Within ML-r2SCAN+rVV10, Immm Ti3B4(001) on top of Im-3 IrP3(100) is found to have a shortest distance across of 2.2 Å. Pm-3m LaZn(100) on top of P4/nmm HfSiS(001) was studied in ML-r2SCAN+rVV10, where its shortest distance across equals 2.8 Å. Pnma NaMgF3(010) on F-43m LiZnN(110) was studied in ML-r2SCAN+rVV10, where its shortest distance across equals 1.9 Å. Within ML-r2SCAN+rVV10, P212121 KAs(001) on I-42d CuGaTe2(110) is found to have a shortest distance across of 2.6 Å. Within ML-r2SCAN+rVV10, Fm-3m BaTe(100) on top of F-43m CuI(110) is found to have a shortest distance across of 2.5 Å. Within ML-r2SCAN+rVV10, Im-3m Cr(110) on top of Aea2 Si2CN4(100) is found to have a shortest distance across of 2.0 Å. Within ML-r2SCAN+rVV10, C2/m Ni3Sn4(100) on top of P-4m2 AlInP2(112) [zincblende (110)] is found to have a shortest distance across of 2.2 Å. Within ML-r2SCAN+rVV10, Ccce AuSn4(001) on P-3m1 Nd2O3(01-11), fit 2 is found to have a shortest distance across of 2.1 Å. Within ML-r2SCAN+rVV10, P6_3/mmc Nb2GaC(10-10) on top of Pm-3m VIr3(111) is found to have a shortest distance across of 2.2 Å. Within ML-r2SCAN+rVV10, R-3m RbLuSe2(10-11) on P-4m2 Ga2AsP(112) [zincblende (110)], fit 4 is found to have a shortest distance across of 2.5 Å. Fm-3m NdS(100) on top of I-42d MgGeAs2(110) was studied in ML-r2SCAN+rVV10, where its shortest distance across equals 2.9 Å. Pm-3m YPt3(100) on Cmc21 Zn2PN3(100) was studied in ML-r2SCAN+rVV10, where its shortest distance across equals 2.2 Å.